{"formula": "GaSb/InPSb (Sb content 43.75%), coherently strained to (110)-oriented GaSb", "xc": "ML-HSE06 + SOC", "remark": "this method failed a lab check", "valence band offset Ev(GaSb) − Ev(InP0.5625Sb0.4375) [eV]": 0.37}
{"formula": "InGaP (In content 62.5%)/InAsP (P content 81.25%), coherently strained to (001)-oriented InAs0.4375P0.5625", "xc": "ML-HSE06 + SOC", "remark": "this method failed a lab check", "valence band offset Ev(In0.625Ga0.375P) − Ev(InAs0.1875P0.8125) [eV]": 0.11}
{"formula": "GaN/Mg0.125Cd0.125Zn0.75O, coherently strained to (0001)-oriented ZnO", "xc": "ML-HSE06 + SOC", "remark": "this method failed a lab check", "valence band offset Ev(GaN) − Ev(Mg0.125Cd0.125Zn0.75O) [eV]": 0.03}
{"formula": "In0.5Ga0.5As0.5P0.5/In0.375Al0.5Ga0.125P0.9375Sb0.0625, coherently strained to (001)-oriented Zn0.9375Cd0.0625Se", "xc": "ML-HSE06 + SOC", "remark": "this method failed a lab check", "valence band offset Ev(In0.5Ga0.5As0.5P0.5) − Ev(In0.375Al0.5Ga0.125P0.9375Sb0.0625) [eV]": 0.37}
{"formula": "Mg0.0625Zn0.9375O/In0.0625Al0.9375N on ZnO(0001)", "xc": "ML-HSE06 + SOC", "remark": "this method failed a lab check", "valence band offset Ev(Mg0.0625Zn0.9375O) − Ev(In0.0625Al0.9375N) [eV]": 0.45}
{"formula": "In0.1875Ga0.8125P0.625Sb0.375/GaAs, coherently strained to (110)-oriented GaAs", "xc": "ML-HSE06 + SOC", "remark": "this method failed a lab check", "valence band offset Ev(In0.1875Ga0.8125P0.625Sb0.375) − Ev(GaAs) [eV]": 0.36}
{"formula": "Si0.25Ge0.75/Si0.34375Ge0.65625 on Ge(001)", "xc": "ML-HSE06 + SOC", "remark": "this method failed a lab check", "valence band offset Ev(Si0.25Ge0.75) − Ev(Si0.34375Ge0.65625) [eV]": 0.05}
{"formula": "InAs0.8125N0.1875/AlGaAs (Al content 12.5%), coherently strained to (110)-oriented GaAs", "xc": "ML-HSE06 + SOC", "remark": "this method failed a lab check", "valence band offset Ev(InAs0.8125N0.1875) − Ev(Al0.125Ga0.875As) [eV]": 0.52}
{"formula": "AlPSb (Sb content 6.25%)/In0.4375Al0.1875Ga0.375As, coherently strained to (110)-oriented Ge", "xc": "ML-HSE06 + SOC", "remark": "this method failed a lab check", "valence band offset Ev(AlP0.9375Sb0.0625) − Ev(In0.4375Al0.1875Ga0.375As) [eV]": -0.74}
{"formula": "InGaAs (In content 62.5%)/AlAsSb (Sb content 43.75%), coherently strained to (110)-oriented In0.75Al0.25As", "xc": "ML-HSE06 + SOC", "remark": "this method failed a lab check", "valence band offset Ev(In0.625Ga0.375As) − Ev(AlAs0.5625Sb0.4375) [eV]": 0.07}
{"formula": "Al0.0625Ga0.9375As0.375P0.625/In0.4375Al0.25Ga0.3125As0.4375P0.5625, coherently strained to (110)-oriented In0.1875Al0.1875Ga0.625As", "xc": "ML-HSE06 + SOC", "remark": "this method failed a lab check", "valence band offset Ev(Al0.0625Ga0.9375As0.375P0.625) − Ev(In0.4375Al0.25Ga0.3125As0.4375P0.5625) [eV]": 0.20}
{"formula": "MgSSe (Se content 6.25%)/ZnMgSe (Zn content 62.5%), coherently strained to (001)-oriented In0.25Al0.75Sb", "xc": "ML-HSE06 + SOC", "remark": "this method failed a lab check", "valence band offset Ev(MgS0.9375Se0.0625) − Ev(Zn0.625Mg0.375Se) [eV]": -0.95}
{"formula": "InGaN (In content 6.25%)/MgZnO (Mg content 6.25%), coherently strained to (10−10)-oriented GaN", "xc": "ML-HSE06 + SOC", "remark": "this method failed a lab check", "valence band offset Ev(In0.0625Ga0.9375N) − Ev(Mg0.0625Zn0.9375O) [eV]": 0.03}
{"formula": "InGaAs (In content 68.75%)/InAlP (In content 68.75%), coherently strained to (001)-oriented GaSb", "xc": "ML-HSE06 + SOC", "remark": "this method failed a lab check", "valence band offset Ev(In0.6875Ga0.3125As) − Ev(In0.6875Al0.3125P) [eV]": 0.35}
{"formula": "Ge/Si0.53125Ge0.46875 on Si0.96Ge0.04(110)", "xc": "ML-HSE06 + SOC", "remark": "this method failed a lab check", "valence band offset Ev(Ge) − Ev(Si0.53125Ge0.46875) [eV]": 0.59}
{"formula": "AlAsP (P content 31.25%)/ZnS0.6875Se0.0625Te0.25, coherently strained to (001)-oriented AlP", "xc": "ML-HSE06 + SOC", "remark": "this method failed a lab check", "valence band offset Ev(AlAs0.6875P0.3125) − Ev(ZnS0.6875Se0.0625Te0.25) [eV]": 0.12}